Estimates, from a fitted model

# ML-estimated fundamental gap [eV]; ML-estimated bulk modulus K [gigapascals]; ML-estimated melting point [kelvin]
BiAg6BrO7 1.66 67 892
Zn5Cd6Te8Se3 1.75 48.6 1335
dysprosium indium gallium sulfide DyIn0.3Ga2.7S6 2.65 55 1314
CrAsSe3 0.78 36.4 996
Ta2NiSe2S4 0.55 52 1463
Zn3AgPS6 2.86 58 1220
Os0.3Fe0.7AsS 0.43 136 1435
BaCH2O4 6.58 42.6 955
InAgSSe 1.60 47.2 1173
GaN0.9999C0.0001 3.37 207 2458
Na1.88K0.12C3Pb3O9F2 4.32 56 1059
Mg0.4Cd0.6Cu2SiS4 2.74 86 1311
Na0.1K0.9Ag2PS4 2.91 41.8 969
Ta6VSb3O25 3.47 128 1636
ZnSb2Se4 1.13 28.0 850
Cs2ZnGe3Se7.6Tl0.4 2.15 18.7 918
praseodymium samarium iodide PrSmI6 2.70 20.7 973
Ag2S4GeZn 2.54 62 1175
GeS0.3Se0.7 (space group Pnma) 1.30 37.9 864
scandium gallium tungsten oxide Sc5.4Ga0.6WO12 3.97 176 2104
calcium yttrium selenide CaY2Se4 (space group No. 62) 2.36 57 1776
strontium lanthanum tantalum sulfide Sr2LaTaS6 1.77 64 1724
NiO0.91F0.09 3.81 187 2043
Eu3Si2Ag2Se8 2.17 42.1 1255
AgBSe1.5S0.5 2.79 69 931
Li2CaCdGeTe5 1.16 28.6 972
BiBI6 1.88 10.4 516
Ca2YTaO6 4.67 150 2642
PtS1.94O0.06 0.92 48.5 1277
CuInSe1.91Te0.09 0.98 55 1175
B1.98Ga0.02O3 5.65 56 801
Sn0.56Si1.44O4 5.68 93 1719